# Surrogate-model predictions for known or invented materials (not calculations)

According to ML-r2SCAN, strontium bismuth niobate (Cmc2₁, no. 36) has a high-frequency relative permittivity of 5.4.
According to ML-r2SCAN+rVV10, AlSiO₃ (2L) (remark: this method failed a lab check) has a work of separation of 0.35 J/m².